Estimates, from a fitted model

# ML-estimated elastic modulus [GPa]; ML-estimated thermal conductivity [W/(m K)]; ML-estimated Debye temperature Θ_D [K]; ML-estimated volume per atom [Å³ per atom]; ML-estimated bulk modulus [gigapascals]
Ti2.29Ni2Sn0.71: 181 6.0 373 14.8 158
Ca0.7Eu1.3CoO4: 168 4.20 398 12.1 146
Ho2.7Lu0.3NbO7 (space group Fm-3m): 203 0.92 431 13.1 146
Zr2Ca3Se7 (space group P42/mnm, no. 136): 66 1.24 255 26 53
GdSi2: 112 24.0 336 18.6 91
MnPr2Ge2: 109 1.70 270 23 75
Cr0.14Mn0.86P: 258 6.5 578 12.7 128
Dy3Nb0.23Ta0.77O7: 205 1.10 425 13.3 147